Estimated by a model fitted to DFT

Q: What does ML-estimated r2SCAN+rVV10 give for the NdAlO3(11-20) [R-3c]/CdF2(110) [Fm-3m] interface?
A: The work of separation is 1.7 J/m².

Task: estimate the ML-estimated r2SCAN+rVV10 result for the Zn2V2O7(110) [C2/m]/TeO2(110) [P4_12_12] interface.
Answer: work of separation 0.7 J/m²

Task: estimate the ML-estimated r2SCAN+rVV10 result for P6/mmm ThIr5(10-10) on Fm-3m Cu(110).
Answer: work of separation 3.6 J/m²

Q: What does ML-estimated r2SCAN+rVV10 give for the SnTe(100) [Fm-3m]/ZnIn2Te4(100) [I-4] interface?
A: The work of separation is 0.4 J/m².

Task: estimate the ML-estimated r2SCAN+rVV10 result for the TiPtSn(110) [F-43m]/SnS(100) [Pnma] interface.
Answer: work of separation 1.4 J/m²

Q: What does ML-estimated r2SCAN+rVV10 give for Im-3m Cr(100) on P63/mmc LaSeF(10-10) (remark: this method failed a lab check: work of separation)?
A: The work of separation is 0.5 J/m².

Task: estimate the ML-estimated r2SCAN+rVV10 result for the LaSe(100) [Fm-3m]/KCuO2(010) [Cmcm] interface (remark: this method failed a lab check: work of separation).
Answer: work of separation 2.5 J/m²

Q: What does ML-estimated r2SCAN+rVV10 give for the AuSn(0001) [P6_3/mmc]/AgScO2(0001) [R-3m] interface (remark: this method failed a lab check: work of separation)?
A: The work of separation is 2 J/m².